Q: What does ML-r2SCAN+rVV10 give for Ir(001)/HfC(110) (remark: this method failed a lab check)?
A: The work of adhesion (at most twice the metal's surface energy) is 5.4 J/m².

Task: estimate the ML-r2SCAN result for Sr2ZnZrS5 [Cmc21, #36].
Answer: strongest infrared line's intensity 966 km/mol